crystal; space group; functional; remark; result
a-SbTeS (atomic ratio Sb:Te:S = 2:74:24); -; ML-r2SCAN+D3; a learned potential made the glass; ΔEf 0.09 eV/atom
triclinic Ce6OsBr10; P-1; ML-HSE06; -; predicted energy gap 1.10 eV